Rough figures, taken from calculations and perturbed at random.

The approximate DFT (r2SCAN) value of the E(d = 4.65 Å) − E(nearest pair) for q = +1 (lowest found) for a silicon–phosphorus defect pair (Si_Hf–P_Si) in HfSiO4 (I41/amd, No. 141) is about 0.40 eV.
The E(d = 5.55 Å) − E(nearest pair) for q = 0 (lowest found) that approximate DFT (r2SCAN) assigns to As on Si's site next to Ga on Si's site in zinc-blende SiGe (F-43m, an ordered alloy) (remark: As_Si–Ga_Si(0) can rearrange into a lower defect) is 0.06 eV.
When a silicon–aluminum defect pair (Si_Ge–Al_Ge) in Ge is treated with approximate DFT (r2SCAN), the E(d = 4.71 Å) − E(nearest pair) for q = -1 (lowest found) is about 0.0 eV.
Going by approximate DFT (r2SCAN), the E(d = 4.7 Å) − E(nearest pair) for q = -2 (lowest found) for a nitrogen–copper defect pair (N_As–Cu_Ga) in GaAs should be about 0.34 eV.
As for a nitrogen–germanium defect pair (N_O–Ge_Zr) in monoclinic ZrO2, the E(d = 4.05 Å) − E(nearest pair) for q = -1 (lowest found) with approximate DFT (r2SCAN) comes out at 0.3 eV.
Approximate DFT (r2SCAN) | N on O's site next to Sr on Hf's site in HfZrO4 (Pc, an ordered alloy) | E(d = 4.02 Å) − E(nearest pair) for q = -3 (lowest found) | about -0.3 eV
Method: approximate DFT (r2SCAN); property: E(d = 4.54 Å) − E(nearest pair) for q = 0 (lowest found); structure: a zinc–sulfur defect pair (Zn_Ga–S_N) in GaN; value: about 0.3 eV.
Next is Al on Si's site next to N on O's site in Si2N2O (Cmc21), where approximate DFT (r2SCAN) puts the E(d = 3.76 Å) − E(nearest pair) for q = -2 (lowest found) at -1.0 eV.
